Compound & Theory & Remark & Mean coordination of the cations \\
\hline
La₀.₈₁Zr₀.₁Hf₀.₀₉Ox glass & ML-r2SCAN+rVV10 & a learned potential made the glass & 6.45 \\
glassy In$_{0.54}$W$_{0.24}$Si$_{0.22}$O$_{x}$ & ML-r2SCAN+rVV10 & a learned potential made the glass & 5.15 \\
amorphous B50Si28Al22 oxide & ML-r2SCAN+rVV10 & a learned potential made the glass & 3.53 \\
Hf₀.₃₉Ti₀.₂₅Ta₀.₁₉Sr₀.₁₇O₁.₉₃ glass & ML-r2SCAN+rVV10 & a learned potential made the glass & 6.20 \\
amorphous Nb68Zr32 oxide & ML-r2SCAN+rVV10 & a learned potential made the glass & 5.91 \\
B₀.₆₉Sr₀.₁₆Si₀.₀₈Mg₀.₀₇O₁.₄₃ glass & ML-r2SCAN+rVV10 & a learned potential made the glass & 4.07 \\
scandium boron oxynitride glass (Sc₀.₉₄B₀.₀₆O₀.₃₇₁N₀.₇₅₃) & ML-r2SCAN+rVV10 & a learned potential made the glass & 5.15 \\
Si₀.₅₇B₀.₃P₀.₁₃O₁.₉₁ glass & ML-r2SCAN+rVV10 & a learned potential made the glass & 3.72 \\
glassy Si$_{0.47}$Zn$_{0.33}$Ti$_{0.13}$Al$_{0.07}$O$_{x}$ & ML-r2SCAN+rVV10 & a learned potential made the glass & 4.20 \\
Y₀.₄₂Si₀.₃₉Hf₀.₁₉O₁.₇₉ glass & ML-r2SCAN+rVV10 & a learned potential made the glass & 5.52 \\
silicon boron oxynitride glass (Si₀.₈₈B₀.₁₂O₀.₇₇₆N₀.₇₇₆) & ML-r2SCAN+rVV10 & a learned potential made the glass & 3.86 \\
Zr₀.₃₅Ca₀.₃₄Zn₀.₃₁O₁.₃₅ glass & ML-r2SCAN+rVV10 & a learned potential made the glass & 5.45 \\
amorphous Hf67Al16Sr11Ta6 oxide & ML-r2SCAN+rVV10 & a learned potential made the glass & 6.15 \\
amorphous Al97Y3 oxide & ML-r2SCAN+rVV10 & a learned potential made the glass & 4.66 \\
Si₀.₅Sn₀.₃₂B₀.₁₈O₁.₉₁ glass & ML-r2SCAN+rVV10 & a learned potential made the glass & 4.29 \\
Al₀.₆₉Sr₀.₂₆P₀.₀₅O₁.₄₂ glass & ML-r2SCAN+rVV10 & a learned potential made the glass & 4.92 \\
hafnium silicon zirconium oxynitride glass (Hf₀.₆₇Si₀.₂₁Zr₀.₁₂O₁.₃₈₁N₀.₄₁₃) & ML-r2SCAN+rVV10 & a learned potential made the glass & 5.71 \\
Zn₀.₆₃Si₀.₁₇W₀.₁₃Ge₀.₀₇O₁.₅ glass & ML-r2SCAN+rVV10 & a learned potential made the glass & 4.36 \\
amorphous Ga74Zr26 oxide & ML-r2SCAN+rVV10 & a learned potential made the glass & 5.06 \\
zinc tin indium oxide glass (Sn/(Zn+Sn+In) = 0.14, In/(Zn+Sn+In) = 0.08) & ML-r2SCAN+rVV10 & a learned potential made the glass & 4.54 \\
amorphous La41Ta38Sc21 oxide & ML-r2SCAN+rVV10 & a learned potential made the glass & 6.50 \\
amorphous In59Hf29Si12 oxide & ML-r2SCAN+rVV10 & a learned potential made the glass & 5.61 \\
Si₀.₈₁B₀.₁₄Ti₀.₀₅Ox glass & ML-r2SCAN+rVV10 & a learned potential made the glass & 3.86 \\
amorphous Hf59Sc36Al5 oxide & ML-r2SCAN+rVV10 & a learned potential made the glass & 6.17 \\